Surrogate-model predictions

When N substituting for O next to N in place of one O atom in ferroelectric orthorhombic HfO2 is calculated with surrogate HSE06, the binding energy at E_F = the host's own trapped hole's level is -3.23 eV.

We ran ML-predicted HSE06 on the first-neighbour pair formed by B occupying one Ga site and one Sr atom in place of a host Ga atom in monoclinic Ga2O3 (remark: shallow levels aren't counted) and found that its +1/0 ionization level above the VBM is 0.69 eV.